Estimated by a model fitted to DFT

| Crystal | Space group | System | Functional | Remark | Result |
|---|---|---|---|---|---|
| SiC | F-43m | +1 state of Cr on the C site paired with a C vacancy, 3C | surrogate HSE06 | - | rate-limiting migration barrier 5.87 eV |
| wurtzite GaN | - | one Cl atom in place of a host N atom and Be on the Ga sublattice on neighbouring sites | estimated HSE06 | - | binding energy of the pair in charge state +1 1.99 eV |
| cubic BN | - | single Co interstitial adjacent to a single Sb atom replacing B | ML-estimated HSE06 | shallow levels aren't counted | ε(0/-1) measured down from the conduction band edge 1.13 eV |
| cubic In2O3 | - | complex of substitutional Ca on the In sublattice and Ti on the In site | ML-predicted HSE06 | shallow levels aren't counted | +1/0 level, VBM-referenced 0.37 eV |
| m-ZrO2 | - | Ba_Zr-Li_Zr pair | ML-predicted HSE06 | - | binding energy in the neutral charge state 2.1 eV |
| ferroelectric orthorhombic HfO2 | - | F on O's site next to interstitial Co | surrogate HSE06 | shallow levels aren't counted | -2/-3 level, VBM-referenced 5.87 eV |
| zinc-blende GaSb | F-43m | complex of substitutional Zn on the Ga site and Mg on the Ga sublattice at nearest-neighbour separation | estimated HSE06 | - | E_B (neutral) -0.07 eV |
| wurtzite AlN | - | La_Al-Sb_Al pair | ML-HSE06 | - | reaction energy gain for La_Al(0) + Sb_Al(+2) → La_Al–Sb_Al(+2) 0.16 eV |
| α-quartz SiO2 | - | interstitial K atom and the As_Si substitutional defect side by side | ML-HSE06 | - | binding energy (positive if they attract) (As_Si(+1) + K_i(+1) → As_Si–K_i(+2)) -1.13 eV |
| HfZrO4 | Pc | P_Zr-S_O complex, an ordered alloy | surrogate HSE06 | shallow levels aren't counted | position of the +5/+3 level above the VBM 1.64 eV |
| Si3N4 | - | interstitial Lu atoms [+1], β-phase | ML-r2SCAN | - | hopping barrier for long-range diffusion 0.4 eV |
| alpha-Al2O3 | R-3c | complex of Si substituting for Al and interstitial Li | ML-estimated HSE06 | shallow levels aren't counted | location of ε(+2/0) above the valence band edge 6.12 eV |